Q: What does ML-r²SCAN give for orthorhombic Ca<sub>2</sub>ZnP<sub>2</sub> (Cmc2<sub>1</sub>) (at 300 K)?
A: The τ<sub>median</sub> of heat-conducting phonons is 8.1 ps.

Q: What does ML-r²SCAN give for trigonal LiTlZn<sub>14</sub>S<sub>16</sub> (P3m1) (at 300 K)?
A: The τ<sub>median</sub> of heat-conducting phonons is 54 ps.

Task: estimate the ML-r²SCAN result for monoclinic Ba<sub>2</sub>HfMg<sub>6</sub>TiN<sub>8</sub> (C2/c) (at 300 K).
Answer: τ<sub>median</sub> of heat-conducting phonons 14.5 ps

Q: What does ML-r²SCAN give for trigonal Na<sub>2</sub>PtF<sub>6</sub> (P321) (at 300 K)?
A: The τ<sub>median</sub> of heat-conducting phonons is 5.9 ps.